Approximate values from a learned model for possibly hypothetical materials (not first-principles results)

Formula & Symmetry & Case & Functional & Remark & Result \\
\hline
glassy Ge29Sb10Te61 & - & - & ML-r2SCAN with HSE06's shift & a learned potential made the glass; this method failed a lab check & predicted Tauc gap 0.5 eV \\
C4H8I2GeO2 & C2/c & - & ML-r2SCAN and r2SCAN+rVV10 & - & static permittivity 6.3 \\
Nb & P63/mmc & dilute Mn solute & ML-DFT (r2SCAN) & - & heat of solution from its element 0.2 eV \\
monoclinic Ga2O3(100)/hexagonal MoTe2(0001) interface & - & - & ML-r2SCAN+rVV10 with HSE06 band edges & - & valence offset (film less substrate) -2.8 eV \\